Estimates for ideal, clean interfaces

When TaSb2(001) [C2/m] on TbZn(100) [Pm-3m] is calculated with ML-estimated r²SCAN+rVV10, the work of separation is 3.1 J/m².